monoclinic Bi$_2$SiSe$_5$ in P2$_1$/c by ML-r2SCAN+rVV10 and PBEsol+U -> low-frequency dielectric constant 35.1
orthorhombic TiPbO$_4$ in Pmn2$_1$ by ML-r2SCAN+U and HSE06 -> low-frequency dielectric constant 47.2
Cu2SnO4 in Fddd by ML-r2SCAN and r2SCAN+rVV10 -> low-frequency dielectric constant 10.0
triclinic Sn(PF$_6$)F in P1 by ML-r²SCAN -> low-frequency dielectric constant 15.7
monoclinic LuNbSe$_4$ in C2/c by ML-r²SCAN -> low-frequency dielectric constant 21.5
triclinic RaGa$_2$SiS$_6$ in P1 by ML-r2SCANh -> low-frequency dielectric constant 11.4
In4Te3S in P63mc by ML-r²SCAN -> low-frequency dielectric constant 10.4
orthorhombic CsDyMgTe$_3$ in Cmcm by ML-r2SCAN and r2SCAN+rVV10 -> low-frequency dielectric constant 10.8
monoclinic KTaS$_5$ in P2$_1$/c by ML-r2SCAN and r2SCAN+rVV10 -> low-frequency dielectric constant 9.2
SrAl2S4 in Fddd by ML-r²SCAN -> low-frequency dielectric constant 8.0
Al5C3P in P63/mmc by ML-r²SCAN -> low-frequency dielectric constant 20.8
orthorhombic Sc$_2$SbS$_5$ in Imm2 by ML-r2SCAN and r2SCAN+rVV10 -> low-frequency dielectric constant 20.5
cubic Sr$_3$ZnSe$_4$ in P$\bar{4}$3m by ML-HSEsol -> low-frequency dielectric constant 7.7
Mg24Ni7CoO32 in Pm-3m by ML-PBEsol+U -> low-frequency dielectric constant 10.5
orthorhombic Cu$_8$GeS$_6$ in Pna2$_1$ by ML-r2SCAN and r2SCAN+rVV10 -> low-frequency dielectric constant 14.2
orthorhombic KCuNiF$_6$ in Pnma by ML-r2SCAN+U and HSE06 -> low-frequency dielectric constant 6.7
Co2TiO5 in C2 by ML-r²SCAN -> low-frequency dielectric constant 20.7
monoclinic K$_2$UPu$_2$Se$_6$ in C2/m by ML-r2SCAN and r2SCAN+rVV10 -> low-frequency dielectric constant 11.9
rhombohedral Na$_4$Sc$_3$AsS$_8$ in R$\bar{3}$m by ML-r2SCAN and r2SCAN+rVV10 -> low-frequency dielectric constant 28.1
cubic Pb$_2$ScNbO$_6$ in Pa$\bar{3}$ by ML-r2SCAN0 -> low-frequency dielectric constant 104
C16H19BrO3 in Fdd2 by ML-r2SCAN+rVV10 and HSE06 -> low-frequency dielectric constant 3.62
tetragonal NaGdTiO$_4$ in P4/nmm by ML-r²SCAN -> low-frequency dielectric constant 26.8
tetragonal Zr$_2$Ni$_2$InSb in I$\bar{4}$2d by ML-r²SCAN -> low-frequency dielectric constant 25.8
monoclinic Rb$_3$Al$_2$As$_3$ in P2$_1$/m by ML-r2SCAN and r2SCAN+rVV10 -> low-frequency dielectric constant 11.1